# Estimates from a network trained on simulations for known or invented materials

[ML-DFT-r2SCAN] Mg10ScFeF8 (C2/m): G = 32.2 GPa
[ML-DFT-r2SCAN] Sr2Ta5Ge2Ru2N7 (Cmmm): G = 88 GPa